A fitted model's guesses for real and hypothetical materials (not simulated directly)

ML-r²SCAN with HSE06 band edges predicts that Cd_Te in CdTl2Te2 [P21/c] (at the chemical potential limit most favorable to the defect) (remark: further charges may be stable) has a formation energy with Fermi level in mid gap of 1.51 eV.

ML-r²SCAN with HSE06 band edges gives Mg_Zn in Be2ZnSe3 [Cc] (at the chemical potential limit most favorable to the defect) (remark: further charges may be stable) a formation energy with Fermi level in mid gap of 0.28 eV.